Estimates from a network trained on simulations (not first-principles results).

We ran an ML model of a dielectric-dependent hybrid with spin–orbit coupling on PbTiO<sub>3</sub>/K<sub>0.5</sub>Na<sub>0.5</sub>Ta<sub>0.25</sub>Nb<sub>0.75</sub>O<sub>3</sub> (substrate: KNbO<sub>3</sub>(001)) (remark: this method failed a lab check) and found that its valence-band offset (PbTiO<sub>3</sub> minus K<sub>0.5</sub>Na<sub>0.5</sub>Ta<sub>0.25</sub>Nb<sub>0.75</sub>O<sub>3</sub>) is 1.0 eV.
When K<sub>0.5</sub>Ag<sub>0.5</sub>NbO<sub>3</sub>/SrSnO<sub>3</sub> (substrate: KTaO<sub>3</sub>(001)) is calculated with an ML model of a dielectric-dependent hybrid with spin–orbit coupling (remark: this method failed a lab check), the valence-band offset (K<sub>0.5</sub>Ag<sub>0.5</sub>NbO<sub>3</sub> minus SrSnO<sub>3</sub>) is 1.0 eV.
We ran an ML model of a dielectric-dependent hybrid with spin–orbit coupling on PbZr<sub>0.25</sub>Ge<sub>0.75</sub>O<sub>3</sub>/Na<sub>0.5</sub>Ag<sub>0.5</sub>TaO<sub>3</sub> (substrate: BaTiO<sub>3</sub>(001)) (remark: this method failed a lab check) and found that its valence-band offset (PbZr<sub>0.25</sub>Ge<sub>0.75</sub>O<sub>3</sub> minus Na<sub>0.5</sub>Ag<sub>0.5</sub>TaO<sub>3</sub>) is 0.4 eV.
When CaSn<sub>0.5</sub>Ge<sub>0.5</sub>O<sub>3</sub>/NaTa<sub>0.5</sub>Sb<sub>0.5</sub>O<sub>3</sub> (substrate: NdGaO<sub>3</sub>(001)) is calculated with an ML model of a dielectric-dependent hybrid with spin–orbit coupling (remark: this method failed a lab check), the valence-band offset (CaSn<sub>0.5</sub>Ge<sub>0.5</sub>O<sub>3</sub> minus NaTa<sub>0.5</sub>Sb<sub>0.5</sub>O<sub>3</sub>) is 0.2 eV.
When Ba<sub>0.5</sub>Pb<sub>0.5</sub>Hf<sub>0.75</sub>Sn<sub>0.25</sub>O<sub>3</sub>/PbHfO<sub>3</sub> (substrate: KTaO<sub>3</sub>(001)) is calculated with an ML model of a dielectric-dependent hybrid with spin–orbit coupling (remark: this method failed a lab check), the valence-band offset (Ba<sub>0.5</sub>Pb<sub>0.5</sub>Hf<sub>0.75</sub>Sn<sub>0.25</sub>O<sub>3</sub> minus PbHfO<sub>3</sub>) is -0.3 eV.
When β-AlIn0.25Ga0.75O3/β-Ga2O3 on β-Al1.5In0.5O3(001) is calculated with an ML model of a dielectric-dependent hybrid with spin–orbit coupling (remark: this method failed a lab check), the valence-band offset (β-AlIn<sub>0.25</sub>Ga<sub>0.75</sub>O<sub>3</sub> minus β-Ga<sub>2</sub>O<sub>3</sub>) is -0.1 eV.
When β-Al<sub>1.25</sub>In<sub>0.5</sub>Ga<sub>0.25</sub>O<sub>3</sub>/β-In<sub>0.25</sub>Ga<sub>1.75</sub>O<sub>3</sub> (substrate: β-Al<sub>1.5</sub>In<sub>0.5</sub>O<sub>3</sub>(010)) is calculated with an ML model of a dielectric-dependent hybrid with spin–orbit coupling (remark: this method failed a lab check), the valence-band offset (β-Al<sub>1.25</sub>In<sub>0.5</sub>Ga<sub>0.25</sub>O<sub>3</sub> minus β-In<sub>0.25</sub>Ga<sub>1.75</sub>O<sub>3</sub>) is -0.1 eV.
We ran an ML model of a dielectric-dependent hybrid with spin–orbit coupling on SrZrO<sub>3</sub>/AgNbO<sub>3</sub> (substrate: SrSn<sub>0.25</sub>Ti<sub>0.75</sub>O<sub>3</sub>(001)) (remark: this method failed a lab check) and found that its valence-band offset (SrZrO<sub>3</sub> minus AgNbO<sub>3</sub>) is -1.3 eV.
We ran an ML model of a dielectric-dependent hybrid with spin–orbit coupling on PbHfO<sub>3</sub>/Ba<sub>0.5</sub>Pb<sub>0.5</sub>Sn<sub>0.5</sub>Ti<sub>0.5</sub>O<sub>3</sub> (substrate: LaScO<sub>3</sub>(001)) (remark: this method failed a lab check) and found that its valence-band offset (PbHfO<sub>3</sub> minus Ba<sub>0.5</sub>Pb<sub>0.5</sub>Sn<sub>0.5</sub>Ti<sub>0.5</sub>O<sub>3</sub>) is 0.6 eV.
We ran an ML model of a dielectric-dependent hybrid with spin–orbit coupling on BaSnO<sub>3</sub>/LaLu<sub>0.75</sub>Y<sub>0.25</sub>O<sub>3</sub> (substrate: CaHfO<sub>3</sub>(001)) (remark: this method failed a lab check) and found that its valence-band offset (BaSnO<sub>3</sub> minus LaLu<sub>0.75</sub>Y<sub>0.25</sub>O<sub>3</sub>) is -1.2 eV.
When Sr<sub>0.5</sub>Ca<sub>0.5</sub>SnO<sub>3</sub>/BaSn<sub>0.25</sub>Ti<sub>0.75</sub>O<sub>3</sub> (substrate: SrZr<sub>0.75</sub>Ge<sub>0.25</sub>O<sub>3</sub>(001)) is calculated with an ML model of a dielectric-dependent hybrid with spin–orbit coupling (remark: this method failed a lab check), the valence-band offset (Sr<sub>0.5</sub>Ca<sub>0.5</sub>SnO<sub>3</sub> minus BaSn<sub>0.25</sub>Ti<sub>0.75</sub>O<sub>3</sub>) is -0.7 eV.
We ran an ML model of a dielectric-dependent hybrid with spin–orbit coupling on CaSnO<sub>3</sub>/CaGeO<sub>3</sub> (substrate: Sr<sub>0.5</sub>Pb<sub>0.5</sub>SnO<sub>3</sub>(001)) (remark: this method failed a lab check) and found that its valence-band offset (CaSnO<sub>3</sub> minus CaGeO<sub>3</sub>) is -0.7 eV.
We ran an ML model of a dielectric-dependent hybrid with spin–orbit coupling on BiAlO<sub>3</sub>/AgTaO<sub>3</sub> (substrate: SrTiO<sub>3</sub>(001)) (remark: this method failed a lab check) and found that its valence-band offset (BiAlO<sub>3</sub> minus AgTaO<sub>3</sub>) is 0.0 eV.
We ran an ML model of a dielectric-dependent hybrid with spin–orbit coupling on β-Al<sub>0.25</sub>In<sub>0.5</sub>Ga<sub>1.25</sub>O<sub>3</sub>/β-Ga<sub>2</sub>O<sub>3</sub> (substrate: β-Al<sub>0.25</sub>In<sub>0.5</sub>Ga<sub>1.25</sub>O<sub>3</sub>(−201)) (remark: this method failed a lab check) and found that its valence-band offset (β-Al<sub>0.25</sub>In<sub>0.5</sub>Ga<sub>1.25</sub>O<sub>3</sub> minus β-Ga<sub>2</sub>O<sub>3</sub>) is 0.2 eV.
When LaScO<sub>3</sub>/SrSnO<sub>3</sub> (substrate: Sr<sub>0.5</sub>Ca<sub>0.5</sub>Hf<sub>0.25</sub>Sn<sub>0.75</sub>O<sub>3</sub>(001)) is calculated with an ML model of a dielectric-dependent hybrid with spin–orbit coupling (remark: this method failed a lab check), the valence-band offset (LaScO<sub>3</sub> minus SrSnO<sub>3</sub>) is 0.7 eV.
We ran an ML model of a dielectric-dependent hybrid with spin–orbit coupling on Ba<sub>0.5</sub>Ca<sub>0.5</sub>TiO<sub>3</sub>/BaZrO<sub>3</sub> (substrate: KTaO<sub>3</sub>(001)) (remark: this method failed a lab check) and found that its valence-band offset (Ba<sub>0.5</sub>Ca<sub>0.5</sub>TiO<sub>3</sub> minus BaZrO<sub>3</sub>) is 0.5 eV.
We ran an ML model of a dielectric-dependent hybrid with spin–orbit coupling on PbSn<sub>0.75</sub>Ti<sub>0.25</sub>O<sub>3</sub>/NaTaO<sub>3</sub> (substrate: SrTiO<sub>3</sub>(001)) (remark: this method failed a lab check) and found that its valence-band offset (PbSn<sub>0.75</sub>Ti<sub>0.25</sub>O<sub>3</sub> minus NaTaO<sub>3</sub>) is 1.0 eV.
When β-Al0.5In0.25Ga1.25O3/β-AlGaO3 on β-Al0.75Ga1.25O3(001) is calculated with an ML model of a dielectric-dependent hybrid with spin–orbit coupling (remark: this method failed a lab check), the valence-band offset (β-Al<sub>0.5</sub>In<sub>0.25</sub>Ga<sub>1.25</sub>O<sub>3</sub> minus β-AlGaO<sub>3</sub>) is 0.2 eV.
When Sr0.5Pb0.5Zr0.5Sn0.5O3/LaScO3 on SrSnO3(001) is calculated with an ML model of a dielectric-dependent hybrid with spin–orbit coupling (remark: this method failed a lab check), the valence-band offset (Sr<sub>0.5</sub>Pb<sub>0.5</sub>Zr<sub>0.5</sub>Sn<sub>0.5</sub>O<sub>3</sub> minus LaScO<sub>3</sub>) is 0.6 eV.
We ran an ML model of a dielectric-dependent hybrid with spin–orbit coupling on BaHf0.5Ge0.5O3/PbZr0.75Hf0.25O3 on BiAl0.75Sc0.25O3(001) (remark: this method failed a lab check) and found that its valence-band offset (BaHf<sub>0.5</sub>Ge<sub>0.5</sub>O<sub>3</sub> minus PbZr<sub>0.75</sub>Hf<sub>0.25</sub>O<sub>3</sub>) is -1.3 eV.
We ran an ML model of a dielectric-dependent hybrid with spin–orbit coupling on NaTaO<sub>3</sub>/LaScO<sub>3</sub> (substrate: SrZrO<sub>3</sub>(001)) (remark: this method failed a lab check) and found that its valence-band offset (NaTaO<sub>3</sub> minus LaScO<sub>3</sub>) is 0.1 eV.
When KNbO<sub>3</sub>/KTa<sub>0.5</sub>Sb<sub>0.5</sub>O<sub>3</sub> (substrate: GdScO<sub>3</sub>(001)) is calculated with an ML model of a dielectric-dependent hybrid with spin–orbit coupling (remark: this method failed a lab check), the valence-band offset (KNbO<sub>3</sub> minus KTa<sub>0.5</sub>Sb<sub>0.5</sub>O<sub>3</sub>) is 0.5 eV.
We ran an ML model of a dielectric-dependent hybrid with spin–orbit coupling on Ba<sub>0.5</sub>Ca<sub>0.5</sub>Sn<sub>0.5</sub>Ti<sub>0.5</sub>O<sub>3</sub>/K<sub>0.5</sub>Na<sub>0.5</sub>TaO<sub>3</sub> (substrate: BaSn<sub>0.5</sub>Ti<sub>0.5</sub>O<sub>3</sub>(001)) (remark: this method failed a lab check) and found that its valence-band offset (Ba<sub>0.5</sub>Ca<sub>0.5</sub>Sn<sub>0.5</sub>Ti<sub>0.5</sub>O<sub>3</sub> minus K<sub>0.5</sub>Na<sub>0.5</sub>TaO<sub>3</sub>) is -0.2 eV.
When SrSnO3/K0.5Na0.5SbO3 on LaScO3(001) is calculated with an ML model of a dielectric-dependent hybrid with spin–orbit coupling (remark: this method failed a lab check), the valence-band offset (SrSnO<sub>3</sub> minus K<sub>0.5</sub>Na<sub>0.5</sub>SbO<sub>3</sub>) is -0.2 eV.
We ran an ML model of a dielectric-dependent hybrid with spin–orbit coupling on Sr<sub>0.5</sub>Ca<sub>0.5</sub>SnO<sub>3</sub>/AgSbO<sub>3</sub> (substrate: KTaO<sub>3</sub>(001)) (remark: this method failed a lab check) and found that its valence-band offset (Sr<sub>0.5</sub>Ca<sub>0.5</sub>SnO<sub>3</sub> minus AgSbO<sub>3</sub>) is -1.3 eV.
When Sr<sub>0.5</sub>Pb<sub>0.5</sub>Hf<sub>0.75</sub>Sn<sub>0.25</sub>O<sub>3</sub>/SrZr<sub>0.75</sub>Hf<sub>0.25</sub>O<sub>3</sub> (substrate: LaAlO<sub>3</sub>(001)) is calculated with an ML model of a dielectric-dependent hybrid with spin–orbit coupling (remark: this method failed a lab check), the valence-band offset (Sr<sub>0.5</sub>Pb<sub>0.5</sub>Hf<sub>0.75</sub>Sn<sub>0.25</sub>O<sub>3</sub> minus SrZr<sub>0.75</sub>Hf<sub>0.25</sub>O<sub>3</sub>) is 1.3 eV.
We ran an ML model of a dielectric-dependent hybrid with spin–orbit coupling on Ca<sub>0.5</sub>Pb<sub>0.5</sub>SnO<sub>3</sub>/AgSbO<sub>3</sub> (substrate: CaSnO<sub>3</sub>(001)) (remark: this method failed a lab check) and found that its valence-band offset (Ca<sub>0.5</sub>Pb<sub>0.5</sub>SnO<sub>3</sub> minus AgSbO<sub>3</sub>) is 0.1 eV.
When BiAlO<sub>3</sub>/CaHfO<sub>3</sub> (substrate: Ba<sub>0.5</sub>Ca<sub>0.5</sub>TiO<sub>3</sub>(001)) is calculated with an ML model of a dielectric-dependent hybrid with spin–orbit coupling (remark: this method failed a lab check), the valence-band offset (BiAlO<sub>3</sub> minus CaHfO<sub>3</sub>) is 1.0 eV.
We ran an ML model of a dielectric-dependent hybrid with spin–orbit coupling on CaZr<sub>0.75</sub>Ti<sub>0.25</sub>O<sub>3</sub>/LaScO<sub>3</sub> (substrate: SrTiO<sub>3</sub>(001)) (remark: this method failed a lab check) and found that its valence-band offset (CaZr<sub>0.75</sub>Ti<sub>0.25</sub>O<sub>3</sub> minus LaScO<sub>3</sub>) is -0.4 eV.
When β-AlIn0.5Ga0.5O3/β-Al1.25In0.5Ga0.25O3 on β-Al1.5Ga0.5O3(−201) is calculated with an ML model of a dielectric-dependent hybrid with spin–orbit coupling (remark: this method failed a lab check), the valence-band offset (β-AlIn<sub>0.5</sub>Ga<sub>0.5</sub>O<sub>3</sub> minus β-Al<sub>1.25</sub>In<sub>0.5</sub>Ga<sub>0.25</sub>O<sub>3</sub>) is 0.1 eV.
When β-Ga<sub>2</sub>O<sub>3</sub>/β-Al<sub>1.5</sub>Ga<sub>0.5</sub>O<sub>3</sub> (substrate: β-Al<sub>1.25</sub>In<sub>0.5</sub>Ga<sub>0.25</sub>O<sub>3</sub>(−201)) is calculated with an ML model of a dielectric-dependent hybrid with spin–orbit coupling (remark: this method failed a lab check), the valence-band offset (β-Ga<sub>2</sub>O<sub>3</sub> minus β-Al<sub>1.5</sub>Ga<sub>0.5</sub>O<sub>3</sub>) is 0.4 eV.
We ran an ML model of a dielectric-dependent hybrid with spin–orbit coupling on SrSnO<sub>3</sub>/LaGa<sub>0.25</sub>Sc<sub>0.75</sub>O<sub>3</sub> (substrate: SrTiO<sub>3</sub>(001)) (remark: this method failed a lab check) and found that its valence-band offset (SrSnO<sub>3</sub> minus LaGa<sub>0.25</sub>Sc<sub>0.75</sub>O<sub>3</sub>) is -0.8 eV.